Surrogate-model predictions

compound, method, remark, work of separation [J/m²]
P63/mmc NiAs(10-11) on Pnma Nb2C(100), ML-r2SCAN+rVV10, -, 3.81
Im3̄m Na(110) deposited on Fm3̄m NbN(100), ML-r2SCAN+rVV10, -, 0.67
Fm3̄m KBr(110) deposited on P3₂21 CaIr₂P₂(101̄0), ML-r2SCAN+rVV10, -, 0.63
P6₃/mmc Dy(0001) deposited on R3̄m Pt₂Te₃(0001), ML-r2SCAN+rVV10, -, 2.13
P6/mmm ZrB₂(0001) deposited on P4/nmm SrTiN₂(001), ML-r2SCAN+rVV10, this method failed a lab check: work of separation, 1.3
P2₁/m ZrS₃(001) deposited on Fm3̄m BaTe(100), ML-r2SCAN+rVV10, -, 0.34
Fm3̄m ThO₂(110) deposited on Pnma CaSnO₃(100), ML-r2SCAN+rVV10, -, 1.47
Pnma Pt₂Ge₃(100) deposited on P4₂/mnm SnO₂(100), ML-r2SCAN+rVV10, this method failed a lab check: work of separation, 1.36
Fm3̄m CaS(100) deposited on Pnnm In₄Se₃(010), ML-r2SCAN+rVV10, -, 0.34
Fd3̄m YRh₂(100) deposited on Pm3̄n Nb₃Te(100), ML-r2SCAN+rVV10, -, 4.54
Fm3̄m Cu(110) deposited on P6₃/mmc Ti₃Al(101̄0), ML-r2SCAN+rVV10, -, 3.42
Pnma ZrGe(001) deposited on Im3̄m Li(110), ML-r2SCAN+rVV10, -, 1.6